Estimates, from a fitted model

Columns: ML-estimated second-order elastic constant C12 [GPa]; ML-estimated thermal conductivity κ [W/(m K)]; ML-estimated volume per atom [Å³]; ML-estimated incompressibility [GPa]
FeMnPd: 110 37.1 14.2 126
GaS4Sb: 3.9 2.15 25 20.9
Li4Mn: 16 21.9 19.2 20.3
rubidium lithium molybdate (RbLiMoO4) (space group No. 173): 22 1.70 17.8 24.8
Ir2Mo5Si: 190 10.6 14.7 290
Fe2O7Zr2: 150 5.6 11.2 190
Sr0.148Zn0.592Fe0.18Mg0.08Al1.99O4 (space group No. 227): 160 5.9 9.7 210
Fe0.96Mn0.04F2: 90 3.91 12.2 101
Al0.33Pt3.67: 210 41.4 14.9 278